# Properties predicted by machine learning for known or invented materials

Ca3Rh4Si12 [P63/mmc] | ML-DFT-r2SCAN | square root of the mean-square Fermi velocity: 3.7 ×10⁵ m/s
tetragonal intermetallic SrMg3In [P4/nmm, #129] | ML-DFT-r2SCAN | square root of the mean-square Fermi velocity: 6.7 ×10⁵ m/s
hexagonal indium tin phosphide (In10Sn3P3) [P-62m, #189] | ML-DFT-r2SCAN | square root of the mean-square Fermi velocity: 6.7 ×10⁵ m/s
orthorhombic cobalt palladium silicide (Co3Pd6Si5) [Pmmn, #59] | ML-DFT-r2SCAN | square root of the mean-square Fermi velocity: 3.3 ×10⁵ m/s
orthorhombic intermetallic Ni2GaRh3 [C2221, #20] | ML-DFT-r2SCAN | square root of the mean-square Fermi velocity: 2.8 ×10⁵ m/s
monoclinic PoSe3 [P21/m, #11] | ML-DFT-r2SCAN | square root of the mean-square Fermi velocity: 4.0 ×10⁵ m/s
hexagonal intermetallic Ti5Al [P-62m, #189] | ML-DFT-r2SCAN | square root of the mean-square Fermi velocity: 2.3 ×10⁵ m/s
orthorhombic Zr2CoNi2B2C [Pmc21, #26] | ML-DFT-r2SCAN | square root of the mean-square Fermi velocity: 2.4 ×10⁵ m/s